Surrogate-model predictions for known or invented materials.

According to ML-r2SCAN, FrAgIBrO6 (C2/c) has a hole mass of 6.0 m_e.